Neural-network predictions for known or invented materials (not first-principles results)

Cd3GeAs2S2 [I-4m2], C on As's site | ML-r2SCAN+rVV10 with HSE06 band edges (remark: further charges may be stable) | transition level above valence band (+1/0) 0.0 eV
Al₂GeO₅ [Pnma], O interstitial (Oᵢ) | ML-r2SCAN with HSE06 band edges (remark: further charges may be stable) | transition level above valence band (+1/0) 1.7 eV